Learned estimates of DFT results for known or invented materials (not simulated directly):

With ML-r2SCAN+rVV10 with HSE06 band edges, we obtain for P63/mmc MnTe(0001) on R3m InSe(0001) a band offset VBM(MnTe) − VBM(InSe) of 0.0 eV.
With ML-r2SCAN+rVV10 with HSE06 band edges, we obtain for a film of tetragonal BiOF(001) on cubic Rb3AuO(110), coincidence cell 2 a band offset VBM(BiOF) − VBM(Rb3AuO) of -3.7 eV.